ML-HSE06 + SOC predicts that the Cd0.8125Mg0.1875Te/Hg0.6875Mg0.3125Te heterojunction, pseudomorphic on CdTe(001) (remark: this method failed a lab check) has a VBO (Cd0.8125Mg0.1875Te − Hg0.6875Mg0.3125Te) of -0.28 eV. ML-HSE06 + SOC gives Al0.75Ga0.25P0.625Sb0.375/AlAs on GaAs(001) (remark: this method failed a lab check) a VBO (Al0.75Ga0.25P0.625Sb0.375 − AlAs) of 0.62 eV. ML-HSE06 + SOC predicts that the Si0.96875Ge0.03125/silicon heterojunction, pseudomorphic on Si0.75Ge0.25(001) (remark: this method failed a lab check) has a VBO (Si0.96875Ge0.03125 − Si) of 0.01 eV. ML-HSE06 + SOC gives the In0.25Al0.4375Ga0.3125Sb/germanium heterojunction, pseudomorphic on Si(001) (remark: this method failed a lab check) a VBO (In0.25Al0.4375Ga0.3125Sb − Ge) of 0.41 eV. ML-HSE06 + SOC gives ZnTe/In0.4375Ga0.5625As on Cd0.125Mg0.875Se(001) (remark: this method failed a lab check) a VBO (ZnTe − In0.4375Ga0.5625As) of -0.04 eV. ML-HSE06 + SOC predicts that the Si0.625Ge0.375/Al0.875Ga0.125As0.875P0.125 heterojunction, pseudomorphic on GaAs0.9375P0.0625(110) (remark: this method failed a lab check) has a VBO (Si0.625Ge0.375 − Al0.875Ga0.125As0.875P0.125) of 0.73 eV. ML-HSE06 + SOC gives the GaAs0.625P0.375/gallium arsenide heterojunction, pseudomorphic on InP(110) (remark: this method failed a lab check) a VBO (GaAs0.625P0.375 − GaAs) of -0.08 eV. ML-HSE06 + SOC gives the In0.5625Al0.125Ga0.3125Sb/In0.25Ga0.75Sb heterojunction, pseudomorphic on InP(001) (remark: this method failed a lab check) a VBO (In0.5625Al0.125Ga0.3125Sb − In0.25Ga0.75Sb) of 0.04 eV. ML-HSE06 + SOC predicts that the Cd0.125Zn0.875O/Mg0.3125Cd0.125Zn0.5625O heterojunction, pseudomorphic on Mg0.0625Zn0.9375O(0001) (remark: this method failed a lab check) has a VBO (Cd0.125Zn0.875O − Mg0.3125Cd0.125Zn0.5625O) of 0.31 eV. ML-HSE06 + SOC gives the In0.5Ga0.5As/CdS0.125Se0.875 heterojunction, pseudomorphic on ZnTe(001) (remark: this method failed a lab check) a VBO (In0.5Ga0.5As − CdS0.125Se0.875) of 0.93 eV. ML-HSE06 + SOC gives the In0.625Al0.0625Ga0.3125P/In0.375Al0.375Ga0.25P heterojunction, pseudomorphic on GaAs(110) (remark: this method failed a lab check) a VBO (In0.625Al0.0625Ga0.3125P − In0.375Al0.375Ga0.25P) of 0.23 eV. ML-HSE06 + SOC predicts that the In0.4375Al0.25Ga0.3125As0.4375Sb0.5625/gallium antimonide heterojunction, pseudomorphic on GaSb(110) (remark: this method failed a lab check) has a VBO (In0.4375Al0.25Ga0.3125As0.4375Sb0.5625 − GaSb) of -0.34 eV. ML-HSE06 + SOC gives the gallium arsenide/GaAs0.8125P0.1875 heterojunction, pseudomorphic on In0.375Al0.625As(001) (remark: this method failed a lab check) a VBO (GaAs − GaAs0.8125P0.1875) of 0.03 eV. ML-HSE06 + SOC gives the In0.9375Ga0.0625As/In0.625Al0.375As heterojunction, pseudomorphic on CdSe0.6875Te0.3125(110) (remark: this method failed a lab check) a VBO (In0.9375Ga0.0625As − In0.625Al0.375As) of 0.09 eV. ML-HSE06 + SOC gives the CdS0.6875Te0.3125/Al0.625Ga0.375Sb heterojunction, pseudomorphic on GaSb(001) (remark: this method failed a lab check) a VBO (CdS0.6875Te0.3125 − Al0.625Ga0.375Sb) of -1.04 eV. ML-HSE06 + SOC predicts that the Zn0.0625Cd0.9375Se/In0.375Al0.4375Ga0.1875Sb heterojunction, pseudomorphic on GaSb(001) (remark: this method failed a lab check) has a VBO (Zn0.0625Cd0.9375Se − In0.375Al0.4375Ga0.1875Sb) of -1.40 eV. ML-HSE06 + SOC predicts that Si0.09375Ge0.90625/Ge0.875Sn0.125 on In0.125Ga0.875As(110) (remark: this method failed a lab check) has a VBO (Si0.09375Ge0.90625 − Ge0.875Sn0.125) of -0.22 eV. ML-HSE06 + SOC gives the Cd0.0625Mg0.9375Se0.75Te0.25/In0.8125Ga0.1875As0.8125P0.1875 heterojunction, pseudomorphic on InP(001) (remark: this method failed a lab check) a VBO (Cd0.0625Mg0.9375Se0.75Te0.25 − In0.8125Ga0.1875As0.8125P0.1875) of -1.03 eV. ML-HSE06 + SOC predicts that the In0.125Ga0.875Sb/In0.375Al0.625As heterojunction, pseudomorphic on GaSb(110) (remark: this method failed a lab check) has a VBO (In0.125Ga0.875Sb − In0.375Al0.625As) of 0.80 eV. ML-HSE06 + SOC gives the gallium antimonide/gallium arsenide heterojunction, pseudomorphic on In0.25Ga0.75As(001) (remark: this method failed a lab check) a VBO (GaSb − GaAs) of 0.93 eV. ML-HSE06 + SOC gives the In0.5Ga0.5As/Zn0.375Mg0.625Se0.875Te0.125 heterojunction, pseudomorphic on InP(110) (remark: this method failed a lab check) a VBO (In0.5Ga0.5As − Zn0.375Mg0.625Se0.875Te0.125) of 1.21 eV. ML-HSE06 + SOC predicts that the In0.5625Al0.4375As/Cd0.375Mg0.625S heterojunction, pseudomorphic on GaAs(001) (remark: this method failed a lab check) has a VBO (In0.5625Al0.4375As − Cd0.375Mg0.625S) of 2.00 eV. ML-HSE06 + SOC gives the In0.6875Ga0.3125As/AlAs0.125Sb0.875 heterojunction, pseudomorphic on InAs(001) (remark: this method failed a lab check) a VBO (In0.6875Ga0.3125As − AlAs0.125Sb0.875) of -0.04 eV. ML-HSE06 + SOC predicts that the GaAs0.3125Sb0.6875/gallium antimonide heterojunction, pseudomorphic on Al0.9375Ga0.0625Sb(001) (remark: this method failed a lab check) has a VBO (GaAs0.3125Sb0.6875 − GaSb) of -0.01 eV.